{"formula": "Rh2GaAl8(100) slab", "sg": "C2/m", "xc": "ML-r²SCAN", "E_vac − E_F [eV]": 4.30}
{"formula": "Fe-B-Co-P amorphous alloy (15 at.% B, 15 at.% Co and 12 at.% P, balance Fe)", "xc": "ML-r²SCAN", "remark": "a learned potential made the glass", "formation energy E_f [eV/atom]": -0.07}
{"formula": "W2Fe3RuBe2", "sg": "P4/nmm", "xc": "ML-r²SCAN", "predicted E_gap [eV]": 0.00}
{"formula": "amorphous Ga39Al21Sn20In20 oxide", "xc": "ML-r²SCAN", "remark": "a learned potential made the glass", "low-frequency dielectric constant": 12.5}